# Learned estimates of DFT results for possibly hypothetical materials

(11-20)-oriented Cr2CuAgO4 surface in P-6m2, no. 187, from the bulk band edges by ML-HSE06 => ionization energy 5.2 eV
(100)-oriented AuCaF5 surface in P-1, no. 2, from the bulk band edges by ML-r2SCAN => ionization energy 8.7 eV
(11-23)-oriented AgLuP2S6 surface in P-31c, no. 163, from the bulk band edges by ML-HSE06 => ionization energy 6.7 eV
Cs2ReSe3Br3 in Pnma, (101) surface, from the bulk band edges by ML-r2SCAN+rVV10 => ionization energy 5.2 eV
SrMnF6 in C2/m, (010) surface, from the bulk band edges by ML-r2SCAN+U => ionization energy 9.6 eV
(101)-oriented Mg2La2O3Te2 surface in I4/mmm, no. 139, from the bulk band edges by ML-HSE06 => ionization energy 4.1 eV
(310)-oriented YLaO2Te surface in P4/mbm, no. 127, from the bulk band edges by ML-r2SCAN => ionization energy 4.2 eV
(001)-oriented TiSc3La4SbS15 surface in Pnma, no. 62, from the bulk band edges by ML-r2SCAN => ionization energy 5.7 eV
(10-14)-oriented W3Y2Ba6Se18 surface in R-3m, no. 166, from the bulk band edges by ML-r2SCAN => ionization energy 4.8 eV
BaIn2P2 in P2/m, (001) surface, from the bulk band edges by ML-HSE06 => ionization energy 3.6 eV
Rb2Cr2GaCoW2O16 in P-3m1, (10-12) surface, from the bulk band edges by ML-HSE06 => ionization energy 8.6 eV
(121)-oriented Cd4MgCeBa3LiAs7 surface in Pm, no. 6, from the bulk band edges by ML-r2SCAN => ionization energy 3.9 eV
RaSr2PbTe4 in P-62c, (10-12) surface, from the bulk band edges by ML-HSE06 => ionization energy 4.8 eV
(010)-oriented KSnSe5P surface in C2/c, no. 15, from the bulk band edges by ML-r2SCAN => ionization energy 5.5 eV
(100)-oriented Sc2OSe2 surface in Pnma, no. 62, from the bulk band edges by ML-r2SCAN+rVV10 => ionization energy 5.5 eV
(11-1)-oriented Cu2P2O7 surface in C2/m, no. 12, from the bulk band edges by ML-r2SCAN => ionization energy 7.8 eV
(110)-oriented MnCuGe2O6 surface in C2/c, no. 15, from the bulk band edges by ML-r2SCAN+U => ionization energy 6.0 eV
(001)-oriented MoNiO4 surface in C2/m, no. 12, from the bulk band edges by ML-r2SCAN+U => ionization energy 8.1 eV
Rb2Cu(H2V2O7)2·2H2O in P-1, (010) surface, from the bulk band edges by ML-HSE06 => ionization energy 7.2 eV
(010)-oriented ordered Ba0.5Sr0.5O2 surface in C2/m, no. 12, from the bulk band edges by ML-r2SCAN => ionization energy 3.8 eV
(310)-oriented MnP2O8 surface in C2/c, no. 15, from the bulk band edges by ML-r2SCAN+U => ionization energy 9.2 eV
(100)-oriented BaGeP2O8 surface in C2/m, no. 12, from the bulk band edges by ML-HSE06 => ionization energy 10.3 eV
(111)-oriented NH4Ge3O8B surface in P-1, no. 2, from the bulk band edges by ML-r2SCAN => ionization energy 7.7 eV
(011)-oriented Ca2SrN2 surface in Ibca, no. 73, from the bulk band edges by ML-r2SCAN => ionization energy 2.2 eV
CoGaV3Se8 in R3m, (11-20) surface, from the bulk band edges by ML-r2SCAN+rVV10 => ionization energy 5.5 eV
Tm(SO3)I in Pnma, (121) surface, from the bulk band edges by ML-r2SCAN (remark: 4f levels left out) => ionization energy 7.0 eV
(11-20)-oriented PdSrCl6 surface in R-3, no. 148, from the bulk band edges by ML-HSE06 => ionization energy 8.8 eV
(211)-oriented SnIrTa surface in F-43m, no. 216, from the bulk band edges by ML-HSE06 => ionization energy 5.0 eV
(102)-oriented ordered Mg0.75Cd0.25Te surface in I-42m, no. 121, from the bulk band edges by ML-HSE06 => ionization energy 6.2 eV
(100)-oriented Ca4KRbCl10 surface in C2/m, no. 12, from the bulk band edges by ML-r2SCAN+rVV10 => ionization energy 7.2 eV
PbFeS2 in I-42d, (110) surface, from the bulk band edges by ML-r2SCAN => ionization energy 4.8 eV
(210)-oriented VCsB2O6 surface in Cmc21, no. 36, from the bulk band edges by ML-r2SCAN => ionization energy 7.4 eV